Estimates, from a fitted model

For each compound: ML-estimated mean atomic volume [Å³/atom]; ML-estimated microhardness [GPa]
Nb2CoH26C16O3F12 10.10 1.8
CdDy2Ge4O12 13.43 7.1
SrK6Sb5Ag7 30.3 1.6
LaCaPO (space group No. 129) 21.6 5.2
GeH5O3I3S 19.41 1.2
Rb0.75Cs0.25BiF6 17.72 1.1
NbScMgO3F4 12.87 6.1
CsGaNiF6 15.25 3.0
AuZnF5 (space group No. 2) 13.51 2.8
GaNaI4O12 14.88 3.0
RbZnS2Au (space group No. 54) 25.2 1.4
LuGa6Sn6 23.1 2.6
Mo3Rb2Te3O16 15.56 3.2
ScNaCs2F6 17.62 2.0
Zn13Cs 17.68 2.6
Ag2MgO2 13.06 3.7
Mo2Na3O6F3 14.07 2.3
MnO29Rb6Si9Sn3 14.26 6.8
Gd3Ge2Br3S7 (space group No. 4) 25.2 2.2
TlErSe1.94O0.06 27.7 1.6
Sr2LiCI3Cd2 29.0 1.6
K4Cl2O 28.8 0.76
RhErGe2 18.09 4.0
La0.1Bi0.9Zn2O6P 12.47 5.1
MnSe2Br12 33.4 0.71
RuCoCa2O5 (space group No. 57) 11.87 7.9
MgBaCO3F2 12.50 2.9
Sm2S3O9 14.37 3.5
CdNaAgSiSe4 25.7 1.7
Pt2InNi (space group No. 123) 14.96 3.2
Al3AgP2S2 (space group P-4m2) 20.4 4.0
Zr5.97Hf0.03RuTe2 21.5 6.5